Machine-learning estimates, not calculations

surrogate r2SCAN+rVV10 predicts that Im-3m Li(111) on I41/amd ThCl4(100) (remark: this method failed a lab check: work of separation) has an ideal work of separation (W_sep) of 0.64 J m⁻². surrogate r2SCAN+rVV10 gives Zr3O(0001) on a Si(111) substrate (remark: this method failed a lab check: work of separation) an ideal work of separation (W_sep) of 3.71 J m⁻².